Rough figures, taken from calculations and perturbed at random

Task: estimate the approximate HSE06 result for Cu_i carrying total charge +1 in rutile SnO2.
Answer: migration barrier (along [0 0 1]) 0.38 eV

Task: estimate the approximate HSE06 result for a vacant O site with H at an interstitial site as its nearest neighbour in HfZrO4 (Pc) (an ordered alloy).
Answer: fixed-charge binding energy (q = +3) -0.32 eV

Task: estimate the approximate HSE06 result for the Si_Hf-Ta_Hf complex in HfO2 (Pca21).
Answer: transition level for -1/-2 relative to the VBM 5.16 eV

Task: estimate the approximate HSE06 result for one H atom in an interstitial position next to B substituting for Si in zinc-blende SiC.
Answer: binding energy, neutral complex from neutral partners 4.19 eV

Task: estimate the approximate HSE06 result for a vacancy on the O sublattice and the V_O defect on neighbouring sites in Si2N2O (Cmc21).
Answer: binding energy (positive if they attract) (Fermi level at the conduction band's bottom) -0.1 eV

Q: What does approximate HSE06 give for the first-neighbour pair formed by Sn at a site normally held by C and one O atom in place of a host C atom in C (Fd-3m)?
A: The E_B (neutral) is 3.26 eV.

Q: What does approximate r2SCAN give for interstitial germanium diffusion in ZnO (P63mc) (wurtzite, charge +4) (remark: In r2SCAN a form with the displaced host atom further from the guest, or the host further rearranged, lies up to 0.5 eV below the lowest compact form)?
A: The energy barrier for diffusion (excluding formation) (within the (0 0 1) plane) is 1.49 eV.

Q: What does approximate HSE06 give for Si on Al's site next to Zr on Al's site in wurtzite AlN?
A: The binding energy (positive if they attract) (Si_Al(+1) + Zr_Al(+1) → Si_Al–Zr_Al(+2)) is -0.67 eV.

Task: estimate the approximate r2SCAN result for Sn on Al moving with a neighbouring V_Al [-2] in Al2O3 (θ-phase) (remark: The r2SCAN search in the smaller supercell gave a path whose top lies 0.3 eV above this path's highest saddle in that same cell).
Answer: energy barrier for diffusion (excluding formation) (along [0 1 0]) 2.74 eV

Q: What does approximate HSE06 give for Zn on Si's site next to interstitial Ni in silicon?
A: The energy lowering upon pairing, Zn_Si(0) + Ni_i(0) → Zn_Si–Ni_i(0) is 1.08 eV.

Q: What does approximate r2SCAN give for P on As moving with a neighbouring V_As in the +1 charge state in AlAs (zinc-blende) (remark: The lowest form's or the saddle's largest moves, in the smaller cell and then in HSE06, add up to over 0.8 Å, so HSE06's value is less sure)?
A: The diffusion barrier (in all three dimensions) is 2.73 eV.

Q: What does approximate r2SCAN give for Cl on the F site paired with a F vacancy, q = +1 in CaF2 (fluorite-type)?
A: The activation energy for migration (in all three dimensions) is 0.64 eV.

Task: estimate the approximate HSE06 result for the O vacancy paired with the Mg_Si substitutional defect at nearest-neighbour distance in α-quartz SiO2 (remark: the host may rearrange around Mg_Si–v_O(+2); a lower state of Mg_Si–v_O(+2) may be missing; Mg_Si–v_O(+2) may not be converged; the host may rearrange around Mg_Si(0)).
Answer: pair binding energy at total charge +2 2.84 eV

Q: What does approximate HSE06 give for substitutional Ti on the Mg site with Al substituting for Mg as its nearest neighbour in rock-salt MgO?
A: The fixed-charge binding energy (q = +2) is -0.06 eV.

Q: What does approximate HSE06 give for aluminum on the zirconium site paired with substitutional lanthanum on the zirconium sublattice in monoclinic ZrO2 (remark: the host may rearrange around Al_Zr–La_Zr(0))?
A: The neutral-state association energy is 2.01 eV.

Task: estimate the approximate HSE06 result for a V_B vacancy beside C in place of one B atom in cubic BN.
Answer: charge-conserving binding energy for C_B(+1) + v_B(-1) → C_B–v_B(0) 1.39 eV